Values estimated by a neural network for materials that may not exist (not simulated directly).

Calculations on Mn2O5 [P-1] with ML-HSE yield an estimated minimum direct band gap of 1.89 eV.
With ML-r2SCAN+rVV10, we obtain for C8H13ClN4O3 [C2] an atomic volume of 9.13 Å³ per atom.
Calculations on FrCsC3N3 [I4/mcm] with ML-r²SCAN yield a bulk modulus −V(∂P/∂V) of 18 GPa.
Calculations on SrInGaGe2 [P3m1] with ML-r²SCAN yield an optical reflectivity R at 450 nm of 54.2 %.
Calculations on KLaRuH6 [F-43m] (at 300 K) with ML-r²SCAN yield a median phonon group velocity (heat-carrying modes) of 2.48 km s⁻¹.
With ML-r²SCAN, we obtain for YCuAl11 [C2/m] an average elastic wave velocity vm of 3.56 km s⁻¹.
Calculations on CdAlPS [R3m] with ML-r²SCAN yield a maximum polar-mode LO frequency ωLO of 478 cm-1.
Calculations on a BaCu2S2(001)/MgSiAs2(001) stack with ML-r2SCAN+rVV10 yield a dipole-induced potential shift at the interface of -0.12 eV.
Calculations on ZrTi12Sn3O32 [C2] with ML-r²SCAN yield a piezoelectric stress coefficient e33 maximized over crystal orientation of 1.16 C m⁻².
Calculations on Ca2NbZn3 [Cm] with ML-r²SCAN yield a bulk resistivity × electron mean free path of 25.7 ×10⁻¹⁶ Ω m².
Calculations on Pd7BiSb2 [I4/mmm] with ML-r²SCAN yield an imaginary part of the dielectric function at 633 nm of 15.5.
Calculations on Sc3U3InGaS2 [P-3m1] with ML-r²SCAN yield a real relative permittivity (n² − k²) at 633 nm of 0.5.